Estimates from a network trained on simulations for materials that may not exist.

At the ML-r²SCAN+U level, the (011) surface of NiPtS3 (#33) shows an ionization potential of 5.76 eV. At the ML-HSE06 level, non-crystalline 54SiO2-24.1Y2O3-21.9Al2O3 (mol%) (remark: a learned potential made the glass) shows an estimated gap with tail states of 5.64 eV. At the ML-r²SCAN+rVV10 level, HgGaGeSi4As3 (P1) (temperature: 300) shows a mean lattice thermal conductivity with one isotope of each element at 300 K by the Boltzmann equation in r2SCAN of 5.3 W/(m K). At the ML-r²SCAN with HSE06 band edges level, the interface between Nb3Te4 and ZnO(0001) (remark: this method failed a lab check) shows an electron barrier of -0.79 eV. According to ML-r²SCAN, the (010) surface of Zn3SeS2 (#9) has an ionization potential of 6.20 eV. At the ML-r²SCAN+rVV10 with HSE06 band edges level, nitrogen at the selenium position in In2TeSe4 (#87) (in the growth that favours it most) (remark: further charges may be stable) shows a formation energy with Fermi level in mid gap of 3.29 eV. According to an ML model of a dielectric-dependent hybrid + SOC, the interface of Ba0.5Pb0.5Hf0.75Ti0.25O3 with Sr0.5Pb0.5Hf0.75Ge0.25O3 grown on SrTiO3(001) (remark: this method failed a lab check) has a hole barrier from the first layer into the second of -0.11 eV. According to ML-r²SCAN, Br in Pt at 550 K has a free energy of segregation to grain boundaries of -1.01 eV. At the ML-r²SCAN with HSE06's shift level, amorphous Si16In7Te77 (remark: a learned potential made the glass; this method failed a lab check) shows an estimated Tauc gap of 0.85 eV. According to ML-r²SCAN, the (10-1) surface of LaCa(O2)2 (#12) has a surface energy of 0.48 J/m2. According to ML-r²SCAN+U, Fe2(VO4)N (#15) has a shear modulus of 59 GPa. At the ML-r²SCAN level, Y2ZnTi2S7 (#12) shows a formation energy of -1.76 eV/atom. At the ML-r²SCAN level, Mg7B12H2Pd13 (#38) shows a shear modulus of 64 GPa. According to an ML model of a dielectric-dependent hybrid + SOC, the interface of β-Ga2O3 with β-Al0.5In0.5GaO3 grown on β-In0.25Ga1.75O3(010) (remark: this method failed a lab check) has an electron barrier from the first layer into the second of -0.02 eV. According to ML-r²SCAN with HSE06 band edges, O on S's site in PtS (P42/mmc) (in the growth that favours it most) (remark: further charges may be stable) has a formation energy with Fermi level in mid gap of 0.84 eV. According to ML-r²SCAN+rVV10, the V6Si5(010)/Ag2SiO3(011) interface (remark: this method failed a lab check) has a work of separation of 2.55 J/m². At the ML-r²SCAN+D3 level, non-crystalline As35Te54Se11 (remark: a learned potential made the glass) shows an estimated gap without tail states of 1.05 eV. According to ML-r²SCAN with HSE06 band edges, phosphorus at the oxygen position in InAlO3 (#194) (in the growth that favours it most) (remark: further charges may be stable) has a formation energy with Fermi level in mid gap of 5.29 eV. According to ML-r²SCAN with HSE06's shift, non-crystalline Ge41In23S30Te6 (remark: a learned potential made the glass; this method failed a lab check) has an estimated Tauc gap of 0.42 eV. According to ML-r²SCAN, Ra2InO3Br (#129) (at 300 K) has an isotopically pure lattice thermal conductivity of 1.76 W/(m K). According to ML-r²SCAN+D3, non-crystalline Ca34Si10Sb15S41 (remark: a learned potential made the glass) has a formation energy of -1.27 eV/atom. According to ML-r²SCAN, K3IrO5 (Immm) has a bulk modulus of 40.1 GPa. At the ML-r²SCAN level, NbW deposited on amorphous HfO2 (remark: a learned potential made the glass; this method failed a lab check) shows an effective work function of 3.77 eV. At the ML-r²SCAN+rVV10 level, the Tl2O(0001)/BaSnO3(100) interface, lattice match 2 (remark: this method failed a lab check) shows a work of separation of 0.63 J/m².